* RhLi$_9$Si$_6$O$_{18}$ in P2$_1$, #4: ML-r2SCAN+rVV10 formation energy per atom -2.65 eV/atom
* CBIr$_2$ in I$\bar{4}$m2, #119: ML-r2SCAN meta-GGA formation energy per atom 0.13 eV/atom